- junction between bismuth scandate and LaSc0.75Al0.25O3, coherently strained to (001)-oriented BaSnO3: an ML model of a dielectric-dependent hybrid + spin-orbit coupling (remark: this method failed a lab check) hole barrier from the first layer into the second 0.67 eV